Formula & Space group & Case & Functional & Remark & Result \\
\hline
Ba2CaTeO6 & Fm-3m & F on O's site, in the growth that favours it most & ML-r²SCAN with HSE06 band edges & further charges may be stable & energy of defect formation with the Fermi level at the gap centre 1.0 eV \\
Ta5Ge3 & I4/mcm, no. 140 & - & ML-r²SCAN, quasi-harmonic to first order & - & α_V/3 at 300 K (r2SCAN) 7 10⁻⁶/K \\
Sr5Bi2OS & P4/mmm, no. 123 & - & ML-r²SCAN+rVV10 & - & effective mass (holes) 0.32 m0 \\
MgSe & P6_3mc, no. 186 & diffusion of interstitial magnesium, ion charge: 2, path: the easiest & ML-r²SCAN+rVV10 on a learned potential's paths & - & diffusion barrier 0.7 eV \\